Machine-learning estimates, not calculations

| Compound | Symmetry | System | Theory | Remark | Result |
|---|---|---|---|---|---|
| α-quartz SiO2 | - | Ba_Si-F_i pair | ML-predicted HSE06 | - | pair binding energy (Ba_Si(0) + F_i(0) → Ba_Si–F_i(0)) 2.43 eV |
| Al2O3 | C2/m | P migration by the vacancy mechanism, θ-phase, on O's site, paired with a vacancy of O, charge +1 | ML-predicted r2SCAN | - | migration enthalpy 2.74 eV |
| silicon | - | Cu_i-Fe_i complex | ML-predicted HSE06 | - | energy gain upon Cu_i(+1) + Fe_i(+1) → Cu_i–Fe_i(+2) -0.13 eV |
| Si2N2O | Cmc21 | vacancy of Si next to interstitial Co | ML-HSE06 | shallow levels aren't counted | (-1/-2) level measured from the valence band maximum 3.35 eV |
| monoclinic HfO2 | P21/c | Lu on Hf's site next to interstitial vanadium (V, which isn't a vacancy) | ML-predicted hybrid DFT (HSE06) | - | binding energy (positive if they attract) (Lu_Hf(-1) + vanadium_i(0) → Lu_Hf–vanadium_i(-1)) 0.2 eV |
| monoclinic ZrO2 | - | Fe on the Zr site paired with In on the Zr site | surrogate HSE06 | - | binding energy (positive if they attract) (Fe_Zr(-1) + In_Zr(-1) → Fe_Zr–In_Zr(-2)) -0.12 eV |
| BeO | - | Au in interstitial configuration with charge 0, wurtzite | ML-predicted HSE06 | - | activation energy for migration 0.86 eV |
| wurtzite GaN | - | In_Ga-Se_N complex | estimated HSE06 | - | defect-pair binding energy for In_Ga(0) + Se_N(+1) → In_Ga–Se_N(+1) -0.19 eV |
| periclase (MgO) | - | Li on Mg's site next to N on O's site | ML-HSE06 | shallow levels aren't counted | transition level above valence band (0/-1) 1.74 eV |
| Sc2O3 | Ia-3 | S_O–V_O complex in charge state +2, bixbyite | ML-r2SCAN | - | migration barrier 2.06 eV |
| diamond-cubic Ge | Fd-3m | C on Ge's site next to vanadium (V, which isn't a vacancy) on Ge's site | ML-predicted HSE06 | - | binding energy (positive if they attract) (between neutral defects) 0.42 eV |
| beta-Si3N4 | P63/m | P on the Si sublattice with interstitial Cr as its nearest neighbour | estimated HSE06 | shallow levels aren't counted | ε(-2/-3) above the valence band maximum 5.08 eV |
| cubic BN | - | complex of an arsenic atom occupying a nitrogen site and a F_N substitution | estimated HSE06 | - | neutral complex dissociation energy 1 eV |
| 4H-SiC | - | S-on-C substitution in the first coordination shell of Be substituting for C | ML-predicted HSE06 | - | fixed-charge binding energy for Be_C(-2) + S_C(+2) → Be_C–S_C(0) 2.01 eV |
| rhombohedral LaAlO3 | R-3c | B_La substitution next to an In_Al substitution | estimated HSE06 | shallow levels aren't counted | energy of the 0/-2 transition above the valence band top 4.49 eV |
| monoclinic Ga2O3 | - | vanadium interstitial adjacent to the Co interstitial | ML-estimated HSE | shallow levels aren't counted | transition level (4+/3+) above E_v 2.08 eV |
| zircon-type ZrSiO4 | - | Mg at a Si site beside Br at an O site | surrogate HSE06 | - | association energy for Br_O(+1) + Mg_Si(0) → Br_O–Mg_Si(+1) 1.7 eV |
| wurtzite AlN | - | C_Al-Fe_i pair | ML-HSE06 | shallow levels aren't counted | thermodynamic -2/-3 level above the valence band 5.09 eV |
| cubic C | Fd3̄m, #227 | pair made of vanadium at a substitutional site and fluorine at a substitutional site | ML-predicted HSE06 | - | binding energy (positive if they attract) (F_C(-1) + vanadium_C(0) → F_C–vanadium_C(-1)) 5.34 eV |
| cuprite Cu2O | - | oxygen on the copper site beside carbon replacing a copper atom | surrogate HSE06 | shallow levels aren't counted | transition level above valence band (+1/0) 0.75 eV |
| ZnTe | F-43m | vacancy-assisted As on Te sites (with V_Te) in the 0 charge state, zinc-blende | estimated r2SCAN | - | migration barrier 1.71 eV |
| HfZrO4 | Pc | La on Hf's site next to a vacancy of Zr, an ordered alloy | ML-estimated HSE06 | - | binding energy associated with La_Hf(+1) + v_Zr(0) → La_Hf–v_Zr(+1) 1.56 eV |
| SiGe, ordered as zinc blende (the real alloy is random) | - | complex of a single P atom replacing Ge and As substituting for Ge at nearest-neighbour separation | ML-predicted HSE06 | - | equilibrium binding energy at mid-gap -0.33 eV |
| GaSb | F-43m | interstitial Pt diffusion, zinc-blende, charge 0 | surrogate r2SCAN | - | long-range migration barrier 0.48 eV |